Predictions of a model fitted to DFT for possibly hypothetical materials

Mg2Mn3Ni7Sb5Rh (Pm), (101) surface / ML-RPBE / DFT (RPBE) adsorption energy for N* 0.2 eV
monolayer MoSi2N4 on PdBi2 / ML-r2SCAN+rVV10 / W<sub>ad</sub> (unrelaxed) 0.3 J/m²
amorphous SiO2/HfO2 with an oxide layer of 50% P and 50% V, at 10.9×10¹⁴ cations/cm² / ML-r2SCAN (remark: a learned potential made the glass; this method failed a lab check; the HfO2 is largely crystalline) / ΔV<sub>th</sub> -0.39 V
AlN/In<sub>0.0625</sub>Al<sub>0.625</sub>Ga<sub>0.3125</sub>N heterojunction on GaN(0001) / ML-HSE06 + SOC (remark: this method failed a lab check) / valence-band offset (AlN minus In<sub>0.0625</sub>Al<sub>0.625</sub>Ga<sub>0.3125</sub>N) -0.2 eV
Ba4SnS5 (I4/m), (130) surface, from the bulk band edges / ML-r2SCAN+rVV10 / ionization potential 3.9 eV
rhombohedral Co<sub>2</sub>Pd<sub>3</sub>Tl<sub>2</sub> (R-3m) / ML-r2SCAN / intrinsic resistivity at 300 K 20 uOhm cm
monoclinic H<sub>2</sub>O<sub>5</sub>V<sub>2</sub> (C2/m) / ML-r2SCAN+U+rVV10 and HSE06 / ε(0) 18
orthorhombic AuIn<sub>6</sub>Pd<sub>5</sub> (Cmmm) / ML-r2SCAN / plasma frequency 7.2 eV